# Values estimated by a neural network for materials that may not exist

At the ML-DFT-r2SCAN level, Ti₂Pd₂GaSb [I4̄2d] shows a maximum energy harvesting figure of merit of 0.26 GPa. At the ML-DFT-r2SCAN level, Ba₄PuN₅ [I4] shows a maximum energy harvesting figure of merit of 2.90 GPa. At the ML-r²SCAN+rVV10 and r²SCAN level, Mg₂Zn₃TeS₄ [I4̄m2] shows a maximum energy harvesting figure of merit of 0.66 GPa. According to ML-DFT-r2SCAN, Sr₂La₅Ni₃H₃O₁₄ [Cc] has a maximum energy harvesting figure of merit of 0.66 GPa. At the ML-r²SCAN+rVV10 and HSE06 level, Mg₄MnO₅ [I4̄] shows a maximum energy harvesting figure of merit of 8.99 GPa. At the ML-r²SCAN+rVV10 and r²SCAN level, AgBTeSe [I2₁2₁2₁] shows a maximum energy harvesting figure of merit of 1.71 GPa. According to ML-DFT-r2SCAN, TiTcFeSb [F4̄3m] has a maximum energy harvesting figure of merit of 0.20 GPa. According to ML-r²SCAN+rVV10 and r²SCAN, In10Te9S6 [P-42m] has a maximum energy harvesting figure of merit of 0.62 GPa. According to ML-DFT-r2SCAN, LiSi₂N₃ [Cmc2₁] has a maximum energy harvesting figure of merit of 4.79 GPa. At the ML-r²SCAN+rVV10 and r²SCAN level, Ga2SeS2 [I41md] shows a maximum energy harvesting figure of merit of 0.28 GPa. According to ML-r²SCAN+U and HSE06, monoclinic Na₂CoSiO₄ has a maximum energy harvesting figure of merit of 15.09 GPa. According to ML-DFT-r2SCAN, KCuIO₆ [P312] has a maximum energy harvesting figure of merit of 1.33 GPa. According to ML-r²SCAN+rVV10 and r²SCAN, Fe₂Cd₃TeS₄ [I4̄m2] has a maximum energy harvesting figure of merit of 0.50 GPa. At the ML-DFT-r2SCAN level, Li₂P₂GeS₆ [P2₁] shows a maximum energy harvesting figure of merit of 0.79 GPa. According to ML-DFT-r2SCAN, RuSeS [P213] has a maximum energy harvesting figure of merit of 0.00 GPa. According to ML-r²SCAN+rVV10 and r²SCAN, GeV₂S₆ [R3] has a maximum energy harvesting figure of merit of 0.97 GPa.